A fitted model's guesses for materials that may not exist (not first-principles results).

Al2HfS5 in I-4m2 | ML-r2SCAN+rVV10 | G: 30.4 GPa
Sc4BS3 in Pmma, no. 51 | ML-DFT-r2SCAN | G: 72 GPa
Mo3TiB8 in P2_1/m, no. 11 | ML-r2SCAN, quasi-harmonic to first order | mean linear thermal expansion coefficient at 300 K from r2SCAN: 5.6 ppm/K
AgAsSe2 in P-1 | ML-r2SCAN and r2SCAN+rVV10 | low-frequency dielectric constant: 14.7
GaLaN2 in C2/c, no. 15 | ML-DFT-HSE06 | high-frequency dielectric constant ε∞: 6.52
bilayer MnPS3 | ML-r2SCAN+rVV10 (remark: this method failed a lab check) | interlayer separation energy: 0.247 J m⁻²
BiSbTe3 in R-3m, no. 166, at 300 K | ML-DFT-r2SCAN | phonon thermal conductivity of the isotopically pure crystal: 1.35 W/m-K
Zr42ZnGaCo9Pt7 in P-1 | ML-DFT-r2SCAN | compression modulus: 121 GPa